Surrogate-model predictions

When cubic LaMg (110) on a cubic NaCl (110) substrate is calculated with estimated r2SCAN+rVV10 (remark: this method failed a lab check: work of separation), the W_sep is 0.78 J m-2. When tetragonal Fe2B (211) on a hexagonal NiAs (10-10) substrate is calculated with estimated r2SCAN+rVV10, the W_sep is 2.44 J m-2. When rhombohedral NaNO3 (0001) on a rhombohedral B (10-11) substrate is calculated with estimated r2SCAN+rVV10, the W_sep is 1.9 J m-2. When tetragonal CoSn2 (110) on a hexagonal WC (10-10) substrate is calculated with estimated r2SCAN+rVV10, the W_sep is 2.89 J m-2. We ran estimated r2SCAN+rVV10 on cubic NiAl (110) on a pyrite-type CuS2 (110) substrate and found that its W_sep is 1.86 J m-2. When fcc Pb (111) on a fcc Au (100) substrate is calculated with estimated r2SCAN+rVV10, the W_sep is 1.92 J m-2. We ran estimated r2SCAN+rVV10 on α-W (110) on a hexagonal Ta2GaC (0001) substrate and found that its W_sep is 5.86 J m-2. We ran estimated r2SCAN+rVV10 on P2/c InTaO4(010) on Pa-3 MgTe2(100) and found that its W_sep is 1.05 J m-2. We ran estimated r2SCAN+rVV10 on P-6m2 LiPd(10-11) on P-3m1 Ti2O(0001) and found that its W_sep is 3.61 J m-2. We ran estimated r2SCAN+rVV10 on cubic BaO (100) on a cubic LaN (100) substrate and found that its W_sep is 1.32 J m-2. When cubic LuMg (100) on a cubic ZrO2 (111) substrate is calculated with estimated r2SCAN+rVV10 (remark: this method failed a lab check: work of separation), the W_sep is 1.87 J m-2. When Pmmn TaNi3(010) on Im-3m Fe(100) is calculated with estimated r2SCAN+rVV10, the W_sep is 4.56 J m-2. We ran estimated r2SCAN+rVV10 on trigonal PtSe2 (0001) on a bcc K (110) substrate and found that its W_sep is 0.87 J m-2. When Pm-3m MgAu(110) on P63/mmc Ti(10-10) is calculated with estimated r2SCAN+rVV10, the W_sep is 2.83 J m-2. We ran estimated r2SCAN+rVV10 on fcc Pb (111) on a tetragonal Y2BiO2 (103) substrate and found that its W_sep is 0.76 J m-2. We ran estimated r2SCAN+rVV10 on monoclinic Nb6C5 (110) on a cubic TmAu (100) substrate and found that its W_sep is 3.35 J m-2. We ran estimated r2SCAN+rVV10 on face-centered cubic Ni (111) on a tetragonal Ba2Nb5O9 (001) substrate and found that its W_sep is 1.94 J m-2. We ran estimated r2SCAN+rVV10 on orthorhombic Pt2Ge3 (100) on an orthorhombic CoGe2 (110) substrate and found that its W_sep is 2.71 J m-2. We ran estimated r2SCAN+rVV10 on R-3m MoB2(10-11) on I41/amd ZrSiO4(110) (remark: this method failed a lab check: work of separation) and found that its W_sep is 1.67 J m-2. We ran estimated r2SCAN+rVV10 on fcc Rh (110) on a hexagonal NbN (10-12) substrate and found that its W_sep is 5.25 J m-2. When monoclinic NbSe3 (001) on a trigonal MgI2 (0001) substrate is calculated with estimated r2SCAN+rVV10 (remark: this method failed a lab check: work of separation), the W_sep is 0.21 J m-2. We ran estimated r2SCAN+rVV10 on Y(0001) on B-ended Ta2B(001) (CuAl2 structure) (remark: this method has passed no lab check, and failed one on pairs that react) and found that its W_sep is 3.49 J m-2. We ran estimated r2SCAN+rVV10 on orthorhombic SrNbO3 (010) on a rock-salt KF (100) substrate (remark: this method failed a lab check: work of separation) and found that its W_sep is 0.96 J m-2. When Fm-3m Al(110) on Pnma YCuS2(001) is calculated with estimated r2SCAN+rVV10 (remark: this method failed a lab check: work of separation), the W_sep is 0.74 J m-2.